Q: What does an ML model of the study of adsorption in HSE06 (starting from r2SCAN's structures) give for an Ir2SnN2(103) slab in I4/mmm?
A: The sulfur adsorption energy calculated with the HSE06 hybrid functional is -1.02 eV.

Q: What does ML-r²SCAN give for BaMnS2 in P4/nmm?
A: The modulus of rigidity is 25.7 GPa.

Task: estimate the ML-RPBE result for a K2Ag2ZrTe4(010) slab in C222.
Answer: ΔE_S (RPBE) 0.38 eV

Task: estimate the ML-r2SCAN with HSE06 band edges result for Mo3Ge on H-terminated diamond(110) (remark: this method failed a lab check).
Answer: barrier height ΦBn 4.91 eV

Q: What does ML-r2SCAN+rVV10 give for bilayer InSiSe (remark: this method failed a lab check)?
A: The interfacial work of separation is 0.250 J/m2.

Task: estimate the ML-r2SCAN+rVV10 result for tetragonal CuAu(001) grown on cubic CsF(110) (remark: this method failed a lab check).
Answer: separation work 0.59 J/m2

Task: estimate the ML-r2SCAN+rVV10 result for the (0001) surface of BaV2F6 in P-31m.
Answer: E_surf 0.67 J/m2

Task: estimate the ML-RPBE result for a Ca11As(001) slab in P4/mmm.
Answer: ΔE_H (RPBE) -0.61 eV

Q: What does ML-r2SCAN+rVV10 with HSE06 band edges give for the lithium interstitial in bismuth chloride (BiCl3) in P6_3/m (remark: further charges may be stable)?
A: The (+/0) charge transition level above the VBM is 3.74 eV.

Task: estimate the ML-r2SCAN+D4 result for Lu5GaS9 in P-1.
Answer: modulus of rigidity 30.5 GPa

Task: estimate the ML-HSE06 on a learned potential's paths result for lanthanum diffusion via vacancies in La6TeO12 in R-3 (ion charge: 3, path: the easiest).
Answer: diffusion energy barrier 2.25 eV

Task: estimate the ML-r2SCANh result for Ba2HfNb2O6(BO3)2 in R-3.
Answer: static k value 15.3